Surrogate-model predictions

According to surrogate r2SCAN+rVV10, ZrTe(10-10)/Li(100) has an ideal work of separation (W_sep) of 1.14 J/m2.